Machine-learning estimates, not calculations

a hexagonal Ti$_2$InN(0001)/cubic YPd$_3$(111) stack was studied in estimated r2SCAN+rVV10, where its work of separation equals 3.77 J/m². a M-GdNbO$_4$(010)/cubic SnTe(100) stack was studied in estimated r2SCAN+rVV10, where its work of separation equals 0.3 J/m². a D0a Cu$_3$Al(021)/tetragonal PbClF(001) stack was studied in estimated r2SCAN+rVV10 (remark: this method failed a lab check: work of separation), where its work of separation equals 0.46 J/m². P-6m2 WN(0001) on I4/mmm Ca2ZnN2(001) was studied in estimated r2SCAN+rVV10 (remark: this method failed a lab check: work of separation), where its work of separation equals 2.17 J/m². Within estimated r2SCAN+rVV10, an orthorhombic Ir$_2$Si(010)/body-centered cubic Mo(110) stack is found to have a work of separation of 5.85 J/m². Within estimated r2SCAN+rVV10, Ce(001) on a MgB-terminated aluminium diboride-type MgB$_2$(10$\bar{1}$4) substrate (remark: this method has passed no lab check, and failed one on pairs that react) is found to have a work of separation of 2.95 J/m². a face-centered cubic Au(110)/monoclinic NbSb$_2$(20$\bar{1}$) stack was studied in estimated r2SCAN+rVV10, where its work of separation equals 1.78 J/m². a hexagonal La(0001)/orthorhombic BaPd(010) stack was studied in estimated r2SCAN+rVV10, where its work of separation equals 1.07 J/m². C2/m Nb2Se(100) on Fm-3m NiSi2(110) was studied in estimated r2SCAN+rVV10, where its work of separation equals 1.93 J/m². TiAl(101) on an anti-CdI2-type Nb$_2$C(01$\bar{1}$2) substrate was studied in estimated r2SCAN+rVV10 (remark: this method has passed no lab check, and failed one on pairs that react), where its work of separation equals 3.31 J/m². a hexagonal Zn(0001)/cubic CoSi$_2$(110) stack was studied in estimated r2SCAN+rVV10, where its work of separation equals 2.13 J/m². Fm-3m AcH2(111) on I4/mmm In(101) was studied in estimated r2SCAN+rVV10, where its work of separation equals 1.21 J/m². Within estimated r2SCAN+rVV10, I41md TaAs(101) on Fd-3m Ti2C(110) is found to have a work of separation of 3.51 J/m². Im-3m Na(100) on Cmcm CaAg(010) was studied in estimated r2SCAN+rVV10, where its work of separation equals 0.61 J/m². Pt3Sn(111) on Y2Si2O7(111) (thortveitite structure) was studied in estimated r2SCAN+rVV10 (remark: this method failed a lab check: a work of adhesion's change between two substrates), where its work of separation equals 0.86 J/m². an orthorhombic Ni$_2$Si(100)/hexagonal Pt$_2$Ge(10$\bar{1}$0) stack was studied in estimated r2SCAN+rVV10, where its work of separation equals 4.05 J/m².